ML estimates (not simulated directly):

BaTi₀.₅Ge₀.₅O₃/Ba₀.₅Sr₀.₅ZrO₃ heterojunction on a (001) BaTiO₃ substrate; an ML model of a dielectric-dependent hybrid + SOC (remark: this method failed a lab check); hole barrier from the first layer into the second: 0.6 eV
LaScO₃/CaHf₀.₇₅Sn₀.₂₅O₃ heterojunction on a (001) LaAl₀.₅Y₀.₅O₃ substrate; an ML model of a dielectric-dependent hybrid + SOC (remark: this method failed a lab check); hole barrier from the first layer into the second: 0.6 eV
β-Al0.75Ga1.25O3/β-AlIn0.5Ga0.5O3 on β-Al0.25Ga1.75O3(010); an ML model of a dielectric-dependent hybrid + SOC (remark: this method failed a lab check); hole barrier from the first layer into the second: 0.0 eV
LaAl₀.₂₅Y₀.₇₅O₃/LaScO₃ heterojunction on a (001) BiInO₃ substrate; an ML model of a dielectric-dependent hybrid + SOC (remark: this method failed a lab check); hole barrier from the first layer into the second: 0.0 eV
β-Al0.75Ga1.25O3/β-Al1.25Ga0.75O3 on β-Ga2O3(−201); an ML model of a dielectric-dependent hybrid + SOC (remark: this method failed a lab check); hole barrier from the first layer into the second: 0.2 eV
β-Al0.75Ga1.25O3/β-Al0.5In0.25Ga1.25O3 on β-In0.25Ga1.75O3(010); an ML model of a dielectric-dependent hybrid + SOC (remark: this method failed a lab check); hole barrier from the first layer into the second: -0.1 eV
β-Ga2O3/β-Al1.5Ga0.5O3 on β-Ga2Se3(−201); an ML model of a dielectric-dependent hybrid + SOC (remark: this method failed a lab check); hole barrier from the first layer into the second: 0.3 eV
LaLuO₃/KTa₀.₂₅Nb₀.₇₅O₃ heterojunction on a (001) BaTiO₃ substrate; an ML model of a dielectric-dependent hybrid + SOC (remark: this method failed a lab check); hole barrier from the first layer into the second: 0.3 eV
LaScO₃/La₀.₅Bi₀.₅GaO₃ heterojunction on a (001) NdScO₃ substrate; an ML model of a dielectric-dependent hybrid + SOC (remark: this method failed a lab check); hole barrier from the first layer into the second: -0.7 eV
NaTaO3/BaSnO3 on LaScO3(001); an ML model of a dielectric-dependent hybrid + SOC (remark: this method failed a lab check); hole barrier from the first layer into the second: 0.4 eV
SrHf₀.₅Sn₀.₅O₃/BaTiO₃ heterojunction on a (001) BaTiO₃ substrate; an ML model of a dielectric-dependent hybrid + SOC (remark: this method failed a lab check); hole barrier from the first layer into the second: -1.0 eV
LaAl₀.₅Y₀.₅O₃/LaAl₀.₂₅Sc₀.₇₅O₃ heterojunction on a (001) SrTiO₃ substrate; an ML model of a dielectric-dependent hybrid + SOC (remark: this method failed a lab check); hole barrier from the first layer into the second: -0.1 eV
β-AlGaO3/β-AlIn0.25Ga0.75O3 on β-In0.25Ga1.75O3(001); an ML model of a dielectric-dependent hybrid + SOC (remark: this method failed a lab check); hole barrier from the first layer into the second: 0.1 eV
K₀.₅Na₀.₅NbO₃/K₀.₅Ag₀.₅TaO₃ heterojunction on a (001) BaSnO₃ substrate; an ML model of a dielectric-dependent hybrid + SOC (remark: this method failed a lab check); hole barrier from the first layer into the second: 0.1 eV
PbGeO3/K0.5Na0.5Ta0.75Nb0.25O3 on SrTiO3(001); an ML model of a dielectric-dependent hybrid + SOC (remark: this method failed a lab check); hole barrier from the first layer into the second: 1.0 eV
SrZrO3/KNbO3 on KTaO3(001); an ML model of a dielectric-dependent hybrid + SOC (remark: this method failed a lab check); hole barrier from the first layer into the second: -0.4 eV
β-AlIn₀.₂₅Ga₀.₇₅O₃/β-AlGaO₃ heterojunction on a (001) β-Al₀.₇₅Ga₁.₂₅O₃ substrate; an ML model of a dielectric-dependent hybrid + SOC (remark: this method failed a lab check); hole barrier from the first layer into the second: 0.0 eV
KNb₀.₂₅Sb₀.₇₅O₃/PbSnO₃ heterojunction on a (001) YGa₀.₂₅Lu₀.₇₅O₃ substrate; an ML model of a dielectric-dependent hybrid + SOC (remark: this method failed a lab check); hole barrier from the first layer into the second: -1.0 eV
SrSnO₃/La₀.₅Y₀.₅Al₀.₇₅Lu₀.₂₅O₃ heterojunction on a (001) Ba₀.₅Pb₀.₅Hf₀.₂₅Sn₀.₇₅O₃ substrate; an ML model of a dielectric-dependent hybrid + SOC (remark: this method failed a lab check); hole barrier from the first layer into the second: -0.8 eV
β-In₀.₅Ga₁.₅O₃/β-Al₀.₅In₀.₂₅Ga₁.₂₅O₃ heterojunction on a (−201) β-Ga₂O₃ substrate; an ML model of a dielectric-dependent hybrid + SOC (remark: this method failed a lab check); hole barrier from the first layer into the second: 0.2 eV
LaScO₃/SrZr₀.₅Hf₀.₅O₃ heterojunction on a (001) LaAlO₃ substrate; an ML model of a dielectric-dependent hybrid + SOC (remark: this method failed a lab check); hole barrier from the first layer into the second: 0.5 eV
BaZr₀.₅Ti₀.₅O₃/BaSnO₃ heterojunction on a (001) La₀.₅Bi₀.₅ScO₃ substrate; an ML model of a dielectric-dependent hybrid + SOC (remark: this method failed a lab check); hole barrier from the first layer into the second: 0.5 eV
PbHf₀.₇₅Sn₀.₂₅O₃/LaAl₀.₅In₀.₅O₃ heterojunction on a (001) SrTiO₃ substrate; an ML model of a dielectric-dependent hybrid + SOC (remark: this method failed a lab check); hole barrier from the first layer into the second: 0.9 eV
LaScO₃/Y₀.₅Bi₀.₅ScO₃ heterojunction on a (001) SrTiO₃ substrate; an ML model of a dielectric-dependent hybrid + SOC (remark: this method failed a lab check); hole barrier from the first layer into the second: -1.0 eV
PbSnO₃/PbTiO₃ heterojunction on a (001) CaSnO₃ substrate; an ML model of a dielectric-dependent hybrid + SOC (remark: this method failed a lab check); hole barrier from the first layer into the second: -0.6 eV
SrGeO3/KTaO3 on Ca0.5Pb0.5Zr0.75Ti0.25O3(001); an ML model of a dielectric-dependent hybrid + SOC (remark: this method failed a lab check); hole barrier from the first layer into the second: 0.4 eV
BaHf₀.₅Ti₀.₅O₃/PbZrO₃ heterojunction on a (001) LSAT substrate; an ML model of a dielectric-dependent hybrid + SOC (remark: this method failed a lab check); hole barrier from the first layer into the second: -1.0 eV
β-Al₁.₂₅Ga₀.₇₅O₃/β-Al₀.₇₅Ga₁.₂₅O₃ heterojunction on a (−201) β-In₀.₂₅Ga₁.₇₅O₃ substrate; an ML model of a dielectric-dependent hybrid + SOC (remark: this method failed a lab check); hole barrier from the first layer into the second: -0.2 eV
AgNbO3/KTaO3 on LSAT(001); an ML model of a dielectric-dependent hybrid + SOC (remark: this method failed a lab check); hole barrier from the first layer into the second: 1.2 eV
PbZrO₃/BaZr₀.₇₅Hf₀.₂₅O₃ heterojunction on a (001) CaZrO₃ substrate; an ML model of a dielectric-dependent hybrid + SOC (remark: this method failed a lab check); hole barrier from the first layer into the second: 1.2 eV
Sr₀.₅Pb₀.₅Zr₀.₇₅Sn₀.₂₅O₃/NaSbO₃ heterojunction on a (001) KTaO₃ substrate; an ML model of a dielectric-dependent hybrid + SOC (remark: this method failed a lab check); hole barrier from the first layer into the second: 1.4 eV
SrSnO₃/LaAl₀.₅Sc₀.₅O₃ heterojunction on a (001) Ca₀.₅Pb₀.₅Zr₀.₅Hf₀.₅O₃ substrate; an ML model of a dielectric-dependent hybrid + SOC (remark: this method failed a lab check); hole barrier from the first layer into the second: -0.7 eV